At the ML-r2SCAN level, the (0001) surface of LiSrSiS (R-3m) shows an ionisation energy of 2.6 eV.
At the ML-r2SCAN level, a (101)-oriented monoclinic La5V2O12 surface (C2) shows an ionisation energy of 3.9 eV.
At the ML-r2SCAN level, a (001)-oriented monoclinic LiBa24As6I29 surface (C2/m) shows an ionisation energy of 3.8 eV.
At the ML-r2SCAN+rVV10 level, a (010)-oriented orthorhombic Pb3Hf2S7 surface (Cmc2_1) shows an ionisation energy of 5.6 eV.
According to ML-r2SCAN, a (100)-oriented tetragonal PbBiZrNbO7 surface (P4_1) has an ionisation energy of 5.9 eV.
According to ML-r2SCAN+rVV10, a (103)-oriented tetragonal Na2GaAlSe4 surface (I-4) has an ionisation energy of 5.5 eV.
At the ML-r2SCAN level, a (210)-oriented orthorhombic BeSiP2 surface (Pna2_1) shows an ionisation energy of 5.6 eV.
According to ML-r2SCAN, a (101)-oriented orthorhombic CuAsS2 surface (Pna2_1) has an ionisation energy of 4.9 eV.
At the ML-r2SCAN level, a (100)-oriented triclinic CuMg2WO6 surface (P1) shows an ionisation energy of 6.3 eV.
At the ML-r2SCAN level, a (11-20)-oriented rhombohedral Sr6RhGa(BO3)6 surface (R-3) shows an ionisation energy of 3.3 eV.
According to ML-r2SCAN, the (210) surface of Hg3V2O6 (P21/c) has an ionisation energy of 6.9 eV.
According to ML-r2SCAN, a (11-20)-oriented rhombohedral Mg2SeS surface (R3m) has an ionisation energy of 6.4 eV.
At the ML-r2SCAN level, a (010)-oriented orthorhombic Cd4ZnS5 surface (Cmc2_1) shows an ionisation energy of 6.2 eV.
At the ML-r2SCAN level, a (010)-oriented orthorhombic Cs2NaAlAs2 surface (Ibam) shows an ionisation energy of 1.5 eV.
According to ML-r2SCAN, the (001) surface of Pb2US4Br (C2/m) has an ionisation energy of 6.0 eV.
According to ML-r2SCAN, the (110) surface of LaSb3S6 (Pmn21) has an ionisation energy of 5.7 eV.
At the ML-r2SCAN level, a (01-12)-oriented rhombohedral BaCeP2 surface (R-3m) shows an ionisation energy of 3.6 eV.
According to ML-r2SCAN+rVV10, a (112)-oriented monoclinic CsZnGaAs2 surface (C2/m) has an ionisation energy of 3.7 eV.
At the ML-r2SCAN+U+rVV10 level, a (11-20)-oriented trigonal YB5O9 surface (P-3m1) shows an ionisation energy of 7.3 eV.
According to ML-r2SCAN+rVV10, a (110)-oriented orthorhombic Mg2ZnCdPo2S2 surface (Pmn2_1) has an ionisation energy of 5.5 eV.
At the ML-r2SCAN+rVV10 level, a (0001)-oriented rhombohedral BiCrTe3 surface (R-3) shows an ionisation energy of 5.0 eV.
At the ML-r2SCAN+rVV10 level, the (102) surface of KLaW2O8 (I-4) shows an ionisation energy of 7.0 eV.
At the ML-r2SCAN level, a (100)-oriented tetragonal Zn3SeS2 surface (I-4m2) shows an ionisation energy of 6.2 eV.
According to ML-r2SCAN+rVV10, a (010)-oriented orthorhombic AlSeCl surface (Pnnm) has an ionisation energy of 7.5 eV.